Machine-learning estimates for materials that may not exist (not first-principles results).

Crystal & Space group & Case & Method & Remark & Result \\
\hline
Al$_{0.25}$Ga$_{0.75}$As$_{0.875}$Sb$_{0.125}$/In$_{0.4375}$Al$_{0.375}$Ga$_{0.1875}$P heterojunction (substrate: GaAs(001)) & - & - & ML-HSE06 with spin–orbit coupling & this method failed a lab check & electron barrier from Al$_{0.25}$Ga$_{0.75}$As$_{0.875}$Sb$_{0.125}$ into In$_{0.4375}$Al$_{0.375}$Ga$_{0.1875}$P 0.0 eV \\
β-Al$_{0.25}$In$_{0.5}$Ga$_{1.25}$O$_{3}$/β-Ga$_{1.25}$Al$_{0.75}$O$_{3}$ heterojunction (substrate: β-Ga$_{2}$O$_{3}$(010)) & - & - & an ML model of a dielectric-dependent hybrid with spin–orbit coupling & this method failed a lab check & electron barrier from β-Al$_{0.25}$In$_{0.5}$Ga$_{1.25}$O$_{3}$ into β-Al$_{0.75}$Ga$_{1.25}$O$_{3}$ 1.1 eV \\
Ga$_{2}$Sr$_{3}$O$_{6}$(102) surface & I4/mmm, tetragonal & - & ML-DFT (r2SCAN) & - & ionization energy 4.5 eV \\
VAu$_{2}$/4H-SiC(0001) Schottky junction & - & - & ML-r2SCAN with HSE06 band edges & this method failed a lab check & barrier height Φ$_{Bn}$ 1.7 eV \\
ThAlGa$_{3}$BaN$_{6}$ & P1, triclinic & - & ML-DFT (r2SCAN) & - & E$_{form}$ -1.0 eV per atom \\
GaB2P3 & Cc & Si on B's site & ML-r2SCAN with HSE06 band edges & further charges may be stable & E(0/+) - E$_{VBM}$ 1.7 eV \\
CoSi on GaP(001) & - & - & ML-r2SCAN with HSE06 band edges & this method failed a lab check & barrier height Φ$_{Bn}$ 1.3 eV \\
Pt$_{3}$CaSi(100) surface & I4mm, tetragonal & - & ML-DFT (r2SCAN) & - & γ$_{surf}$ 1.4 J/m^2 \\
GaHfGe & Fdd2, orthorhombic & - & ML-r2SCAN+rVV10 & - & shear modulus μ 83 GPa \\
tellurium trioxide (TeO$_{3}$) & P6/mmm, hexagonal & - & ML-hybrid DFT (HSE06) & - & electronic dielectric constant 4.0 \\
Cd3BeSe4 & P-43m & Li on Cd's site, in the growth that favours it most & ML-r2SCAN+rVV10 with HSE06 band edges & further charges may be stable & defect formation energy E^f for a mid-gap Fermi level 0.1 eV \\
Bi$_{2}$CaB$_{4}$O$_{10}$ & P2$_{1}$/c, monoclinic & Ca-on-Bi antisite (Ca$_{\mathrm{Bi}}$) & ML-r2SCAN with HSE06 band edges & further charges may be stable & E(-/0) - E$_{VBM}$ 1.1 eV \\